ML estimates for materials that may not exist (not simulated directly):

Calculations on NiIn$_{10}$S$_{10}$ (#55) with ML-r2SCAN+rVV10 yield a vibrational free energy at 298 K of -28 meV atom⁻¹.